These calculated values have been blurred a little, so none is exact

Within approximate r2SCAN, C migration by the interstitial mechanism in Ru in P63/mmc (hcp) is found to have a hopping barrier for long-range diffusion (along [0 0 1]) of 1.82 eV. The +3 state of Cl on O moving with a neighbouring V_O in ZrSiO4 (zircon-type) was studied in approximate r2SCAN, where its diffusion barrier (in all three dimensions) equals 3.03 eV. Vacancy-mediated Be_In (V_In partner) carrying total charge -4 in InP in F-43m (zinc-blende) was studied in approximate HSE06 (remark: The guest and the vacancy have formal charges of one sign, so they may repel, and be kept together only by the definition), where its migration enthalpy (in all three dimensions) equals 2.45 eV. The 1NN complex of N on the O sublattice with Ta at a site normally held by Sn in rutile SnO2 was studied in approximate HSE06, where its +1/0 ionization level above the VBM equals 1.75 eV. A nearest-neighbor pair of Te in place of one As atom and Si on the Ga site in zinc-blende GaAs was studied in approximate HSE06, where its binding energy, neutral complex from neutral partners equals -0.17 eV. Within approximate HSE06, the P_Ge-V_Si pair in zinc-blende SiGe (an ordered alloy) is found to have a distance of the +1/0 level below the conduction band of 1.59 eV. Within approximate r2SCAN, the interstitial Co atom [+1] in Ga2O3 in C2/m (β-phase, unpaired electrons: 2) is found to have a long-range migration barrier (along [0 1 0]) of 0.03 eV. Within approximate HSE06, P on the C site next to a C interstitial in 4H-SiC in P63mc (remark: P_C–C_i(0) is lower with its parts further apart) is found to have a 0/-1 transition level relative to the CBM (downward) of 1.04 eV.